Machine-learning estimates, not calculations

{"compound": "diamond cubic Si", "system": "Ag–As defect pair (Ag_Si–As_Si)", "method": "surrogate hybrid DFT (HSE06)", "binding energy Eb (positive means attraction) for neutral defects [eV]": 1.42}
{"compound": "fluorite CaF2", "system": "Co–K defect pair (Co_i–K_i)", "method": "ML-hybrid DFT (HSE06)", "binding energy Eb (positive means attraction) for Co_i^+2 + K_i^+1 → (Co_i–K_i)^+3 [eV]": -0.73}
{"compound": "monoclinic HfO2", "space_group": "P21/c", "system": "P on O's site next to Ti on Hf's site", "method": "estimated hybrid DFT (HSE06)", "binding energy Eb (positive means attraction) for P_O^-1 + Ti_Hf^-1 → (P_O–Ti_Hf)^-2 [eV]": 0.15}
{"compound": "alpha-quartz GeO2", "space_group": "P3121", "system": "As on Ge's site next to Hf on Ge's site", "method": "ML-estimated hybrid DFT (HSE06)", "binding energy Eb (positive means attraction) for neutral defects [eV]": 0.44}
{"compound": "wurtzite ZnO", "space_group": "P6_3mc, No. 186", "system": "Ga–Ge defect pair (Ga_O–Ge_Zn)", "method": "estimated hybrid DFT (HSE06)", "binding energy Eb (positive means attraction) for Ga_O^+1 + Ge_Zn^+2 → (Ga_O–Ge_Zn)^+3 [eV]": -0.29}
{"compound": "monoclinic ZrO2", "space_group": "P21/c", "system": "S on O's site next to interstitial H", "method": "ML-predicted hybrid DFT (HSE06)", "binding energy Eb (positive means attraction) for EF = Ev + Eg/2 [eV]": 0.31}
{"compound": "antiferrodistortive SrTiO3", "system": "Hf–Na defect pair (Hf_Sr–Na_Ti)", "method": "estimated hybrid DFT (HSE06)", "binding energy Eb (positive means attraction) for Fermi level at the host's own trapped hole's level [eV]": 0.41}
{"compound": "ordered Hf0.5Zr0.5O2", "space_group": "Pc, No. 7", "system": "Li–Cr defect pair (Li_Zr–Cr_i), ordered alloy phase", "method": "estimated hybrid DFT (HSE06)", "binding energy Eb (positive means attraction) for Fermi level at the host's own trapped hole's level [eV]": 1.68}
{"compound": "4H-SiC", "space_group": "P63mc", "system": "Al on Si's site next to Te on C's site", "method": "ML-predicted hybrid DFT (HSE06)", "binding energy Eb (positive means attraction) for Al_Si^-1 + Te_C^0 → (Al_Si–Te_C)^-1 [eV]": 0.43}
{"compound": "rutile SnO2", "system": "Si–vacancy defect pair (Si_Sn–V_O)", "method": "ML-hybrid DFT (HSE06)", "binding energy Eb (positive means attraction) for Si_Sn^0 + V_O^+1 → (Si_Sn–V_O)^+1 [eV]": 0.46}
{"compound": "corundum (Al2O3)", "system": "Sc–Si defect pair (Sc_Al–Si_Al)", "method": "surrogate hybrid DFT (HSE06)", "binding energy Eb (positive means attraction) for Sc_Al^0 + Si_Al^+1 → (Sc_Al–Si_Al)^+1 [eV]": 0.11}
{"compound": "C", "space_group": "Fd-3m", "system": "Al on C's site next to interstitial Ni", "method": "surrogate hybrid DFT (HSE06)", "binding energy Eb (positive means attraction) for Al_C^0 + Ni_i^+1 → (Al_C–Ni_i)^+1 [eV]": 1.96}
{"compound": "sinoite (Si2N2O)", "system": "S–Li defect pair (S_O–Li_i)", "method": "surrogate hybrid DFT (HSE06)", "binding energy Eb (positive means attraction) for S_O^0 + Li_i^+1 → (S_O–Li_i)^+1 [eV]": 0.21}
{"compound": "monoclinic Ga2O3", "system": "Cl–Sr defect pair (Cl_O–Sr_Ga)", "method": "surrogate hybrid DFT (HSE06)", "binding energy Eb (positive means attraction) for EF = Ev + Eg/2 [eV]": 0.53}
{"compound": "wurtzite GaN", "space_group": "P6_3mc, No. 186", "system": "Be–K defect pair (Be_Ga–K_i)", "method": "ML-estimated hybrid DFT (HSE06)", "binding energy Eb (positive means attraction) for neutral defects [eV]": 3.69}
{"compound": "wurtzite BeO", "space_group": "P63mc", "system": "vacancy of Be next to interstitial K", "method": "ML-hybrid DFT (HSE06)", "binding energy Eb (positive means attraction) for V_Be^-1 + K_i^+1 → (V_Be–K_i)^0 [eV]": 2.43}